Surrogate-model predictions

crystal & theory & remark & work of separation [J/m²] \\
\hline
magnesium(0001) (P6$_3$/mmc) deposited on dititanium carbide (111) (Fd$\bar{3}$m) & ML-predicted r²SCAN+rVV10 & - & 3 \\
diiridium phosphide (100) (Fm$\bar{3}$m) deposited on tungsten diselenide (0001) (P6$_3$/mmc) & ML-predicted r²SCAN+rVV10 & this method failed a lab check: work of separation & 1.7 \\
CaPtO$_3$(110) (Cmcm) deposited on RuIn$_3$(101) (P4$_2$/mnm) & ML-predicted r²SCAN+rVV10 & - & 2.9 \\
MnP-type platinum silicide (210)/cadmium(0001) interface & ML-predicted r²SCAN+rVV10 & this method has passed no lab check, and failed one on pairs that react & 1.6 \\
bismuth oxybromide (001) (P4/nmm) deposited on PZT 50/50 (100) (I4mm) [perovskite (110)] & ML-predicted r²SCAN+rVV10 & - & 0.4 \\
LaPd$_3$(110) (Pm$\bar{3}$m) deposited on iron diarsenide (101) (Pnnm) & ML-predicted r²SCAN+rVV10 & this method failed a lab check: work of separation & 2.5 \\
dicalcium silicate (100) (Pnma) deposited on SrNiF$_6$(11$\bar{2}$0) (R$\bar{3}$m) & ML-predicted r²SCAN+rVV10 & - & 0.9 \\
lanthanum vanadate (010) (P2$_1$/c) deposited on magnesium cyanamide (01$\bar{1}$2) (R$\bar{3}$m) & ML-predicted r²SCAN+rVV10 & - & 0.6 \\
PtSb(10$\bar{1}$0) (P6$_3$/mmc) deposited on tungsten monoboride (001) (I4$_1$/amd) & ML-predicted r²SCAN+rVV10 & - & 1.7 \\
Pbam Y4C5(010) on R-3 YI3(0001) & ML-predicted r²SCAN+rVV10 & this method failed a lab check: work of separation & 0.5 \\
Fm-3m SrF2(111) on Cmcm SnSe(010) & ML-predicted r²SCAN+rVV10 & - & 0.3 \\
P6/mmm VB2(10-11) on Ia-3 In2O3(110) & ML-predicted r²SCAN+rVV10 & this method failed a lab check: work of separation & 1.8 \\
zirconium monosilicide (010) (Cmcm) deposited on tetrapalladium sulfide (001) (P$\bar{4}$2$_1$c) & ML-predicted r²SCAN+rVV10 & - & 4 \\
silicon diselenide (100) (Ibam) deposited on cadmium diarsenide (110) (I4$_1$22) & ML-predicted r²SCAN+rVV10 & - & 0.3 \\
Fd-3m MgIn2S4(100) on F-43m BeS(100) & ML-predicted r²SCAN+rVV10 & - & 0.9 \\
Imma BaAg2(011) on P63/mmc Co(10-10) & ML-predicted r²SCAN+rVV10 & - & 2 \\